Machine-learning estimates, not calculations

Task: estimate the ML-r²SCAN+rVV10 result for AlB2-type ThNi₂(101̄0) covered by tetragonal TiAlN₂(001) [rock salt (100)].
Answer: work of separation 3.3 J/m²

Q: What does ML-r²SCAN+rVV10 give for rhombohedral RbLaO₂(101̄4) covered by half-Heusler TmNiSb(110)?
A: The work of separation is 0.96 J/m².

Q: What does ML-r²SCAN+rVV10 give for Cmce Ga(001) on P4/mmm NbRu(111)?
A: The work of separation is 3.88 J/m².

Q: What does ML-r²SCAN+rVV10 give for cubic AlAs(111)B covered by cubic LuPd(111) (remark: this method failed a lab check: work of separation)?
A: The work of separation is 2.44 J/m².

Q: What does ML-r²SCAN+rVV10 give for Ca(001) on Ti-ended Ti2SnC(0001) (211 MAX structure) (remark: this method has passed no lab check, and failed one on pairs that react)?
A: The work of separation is 1.98 J/m².

Task: estimate the ML-r²SCAN+rVV10 result for Pnma PbBr2(001) on P-3m1 CaO2H2(0001).
Answer: work of separation 0.26 J/m²

Task: estimate the ML-r²SCAN+rVV10 result for Pbam Y4C5(100) on I41/a SrWO4(001) (remark: this method failed a lab check: work of separation).
Answer: work of separation 1.15 J/m²

Task: estimate the ML-r²SCAN+rVV10 result for cubic SiGe(110) covered by tetragonal CuAlS₂(101).
Answer: work of separation 1.2 J/m²

Q: What does ML-r²SCAN+rVV10 give for C15 PrPt₂(100) covered by fcc Cu(111)?
A: The work of separation is 2.86 J/m².

Q: What does ML-r²SCAN+rVV10 give for I-42d ZnGeAs2(110) on F-43m ScAuSn(110)?
A: The work of separation is 1.6 J/m².

Q: What does ML-r²SCAN+rVV10 give for rhombohedral Ge₄As₂Te₇(0001) covered by trigonal Nd₂O₂S(0001)?
A: The work of separation is 0.54 J/m².

Task: estimate the ML-r²SCAN+rVV10 result for monoclinic PbTi₃O₇(001) covered by rhombohedral KLaO₂(0001).
Answer: work of separation 0.6 J/m²

Task: estimate the ML-r²SCAN+rVV10 result for I-42d SiO2(100) on P4/nmm WO3(001).
Answer: work of separation 1.47 J/m²

Task: estimate the ML-r²SCAN+rVV10 result for F-43m SiC(110) on F-43m LiAlGe(110).
Answer: work of separation 2.43 J/m²

Q: What does ML-r²SCAN+rVV10 give for TiSi₂(010) [Cmcm] covered by L12 ScRh₃(100)?
A: The work of separation is 5.3 J/m².

Task: estimate the ML-r²SCAN+rVV10 result for hexagonal ZnO(112̄0) covered by γ-Ca₂GeO₄(010).
Answer: work of separation 1.21 J/m²

Q: What does ML-r²SCAN+rVV10 give for hexagonal TiB₂(0001) covered by cubic TiC(100)?
A: The work of separation is 4.87 J/m².

Q: What does ML-r²SCAN+rVV10 give for rhombohedral ZnPtF₆(011̄2) covered by orthorhombic Si₂N₂O(100)?
A: The work of separation is 2.54 J/m².

Task: estimate the ML-r²SCAN+rVV10 result for CrB-type NiB(110) covered by orthorhombic FeAl₆(100).
Answer: work of separation 3.24 J/m²

Task: estimate the ML-r²SCAN+rVV10 result for K(110) deposited on AlN(101̄0) (wurtzite structure) (remark: this method failed its lab check).
Answer: work of separation 0.83 J/m²

Task: estimate the ML-r²SCAN+rVV10 result for R-3m NaErS2(10-14) on Aem2 Bi2TeO5(100).
Answer: work of separation 0.65 J/m²

Task: estimate the ML-r²SCAN+rVV10 result for pyrite-type PdSb₂(111) covered by rhombohedral Ti₅Al₂C₃(0001).
Answer: work of separation 3.34 J/m²

Q: What does ML-r²SCAN+rVV10 give for orthorhombic RuP₂(001) covered by rhombohedral Sb₂Te₃(0001)?
A: The work of separation is 1.02 J/m².

Task: estimate the ML-r²SCAN+rVV10 result for Mg(0001) deposited on LaScO₃(001) (orthorhombic perovskite structure) (remark: this method failed a lab check: a work of adhesion's change between two substrates).
Answer: work of separation 1.05 J/m²

Q: What does ML-r²SCAN+rVV10 give for I-4 Ni3P(110) on P-6m2 TaN(10-10)?
A: The work of separation is 1.66 J/m².

Task: estimate the ML-r²SCAN+rVV10 result for hexagonal Sm(0001) covered by cubic YH₂(111).
Answer: work of separation 1.83 J/m²

Q: What does ML-r²SCAN+rVV10 give for MAX-phase V₂GaC(0001) covered by hexagonal MoN(101̄1)?
A: The work of separation is 4.83 J/m².

Q: What does ML-r²SCAN+rVV10 give for rhombohedral NaRhO₂(0001) covered by trigonal CaO₂H₂(0001)?
A: The work of separation is 0.8 J/m².

Q: What does ML-r²SCAN+rVV10 give for rhombohedral MgTiO₃(011̄2) covered by tetragonal Pt₂Si(100) (remark: this method failed a lab check: work of separation)?
A: The work of separation is 1.25 J/m².

Q: What does ML-r²SCAN+rVV10 give for orthorhombic Ag₂GeO₃(010) covered by orthorhombic Mg₂SiO₄(010)?
A: The work of separation is 1.84 J/m².

Task: estimate the ML-r²SCAN+rVV10 result for bcc Cr(110) covered by cubic YH₂(110).
Answer: work of separation 1.9 J/m²

Task: estimate the ML-r²SCAN+rVV10 result for orthorhombic PdGe(101) covered by face-centered cubic Au(111).
Answer: work of separation 2.28 J/m²